As a reference point, H5PbC2OBrF6 has an ML-estimated fundamental band gap of 4.87 eV.
As a reference point, Bi12Zr0.99Sn0.01O20 has an ML-estimated fundamental band gap of 3.41 eV.
As a reference point, Si3Sb4Pd has an ML-estimated total thermal conductivity of 6.9 W/(m K).
As a reference point, Rh2Sb4O13 (P-1) has an ML-estimated linear thermal expansivity of 4.4 10⁻⁶/K.